Crystal, Symmetry, System, Method, Remark, Result
I41/amd hafnium silicate (110) on top of Pa-3 palladium diarsenide (100), -, -, ML-r2SCAN+rVV10, this method failed a lab check, interface separation energy 0.5 J/m2
monoclinic LaTl3Cr2In2Ag2, "P2/m, monoclinic", -, ML-DFT-r2SCAN, -, Drude plasma frequency 3.3 eV
trigonal PuAm2O6, "P-3m1, trigonal", -, ML-r2SCAN+U, -, bulk modulus K 180 GPa
monoclinic BeTlP4O12, "C2/m, monoclinic", "v(O) migration, ion charge: -2, path: the easiest", ML-HSE06 on a learned potential's paths, -, diffusion barrier 0.9 eV
monoclinic Y6NpSc18U3O48, "P21, monoclinic", Cl(O), ML-r2SCAN with HSE06 band edges, further charges may be stable, (1-/0) acceptor level above the valence band 3.3 eV
amorphous In73Zr19H8 at 2.501 g/cm³, -, -, ML-DFT-r2SCAN, a learned potential made the glass, zero-frequency dielectric constant 20
titanium nitride (001)–niobium monoboride (111) (CrB type) interface, -, -, ML-r2SCAN+rVV10, this method failed a lab check, work of interfacial separation per unit area 2.3 J/m2
ML tin selenide/nickel disilicide (111) interface, -, -, ML-r2SCAN+rVV10 with HSE06 band edges, this method failed a lab check, Schottky barrier height for electrons 0.8 eV
Ta14Mn7V9S43, P1, -, ML-DFT-r2SCAN, -, shear modulus G 46 GPa
rhombohedral Co3RuAl4, "R-3m, rhombohedral", -, ML-DFT-r2SCAN, -, formation energy per atom -0.6 eV atom⁻¹
monoclinic CaP2O6, "Cc, monoclinic", N(O), ML-r2SCAN with HSE06 band edges, further charges may be stable, (1-/0) acceptor level above the valence band 2.5 eV
KTa42Nb7Mo14Au, P-1, -, ML-DFT-HSE06, -, predicted band-gap energy 0.0 eV
rhombohedral ScTlO3 (01-12), "R-3, rhombohedral", -, ML-DFT-r2SCAN, -, E_vac − E_VBM 5.9 eV
tetragonal Cr2C, "I41/amd, tetragonal", -, ML-DFT-r2SCAN, -, Drude plasma frequency 2.4 eV
"In0.1875Al0.125Ga0.6875As/In0.3125Al0.6875As interface, (001) orientation, at the in-plane lattice constant of MgS0.1875Se0.8125", -, -, ML-HSE06 + SOC, this method failed a lab check, valence band offset (In0.1875Al0.125Ga0.6875As relative to In0.3125Al0.6875As) 0.3 eV
K2ScPaSe4, P2/m, (131) surface, ML-rev-vdW-DF2, -, surface formation energy 0.4 J/m2